Surrogate-model predictions

Compound & Symmetry & System & Method & Migration barrier [eV] \\
\hline
zinc blende ZnS & No. 216 & interstitial tantalum diffusion, q=+1 & estimated HSE06 hybrid DFT & 1.16 \\